Rough figures, taken from calculations and perturbed at random

4H-SiC, nearest-neighbour pair of Sc at a site normally held by Si and the F interstitial; approximate HSE06; binding energy of the neutral pair: 2.72 eV